La2YbFe4 [Pnma, No. 62] by ML-r²SCAN → elastic shear modulus 19.8 GPa
Cs2PdSn4 [Ccce] by ML-r²SCAN → elastic shear modulus 7.3 GPa
Ti2ZnN [C2/m, No. 12] by ML-PBEsol → elastic shear modulus 94 GPa
SrSbF5 [Pbcm, No. 57] by ML-r²SCAN → elastic shear modulus 21.0 GPa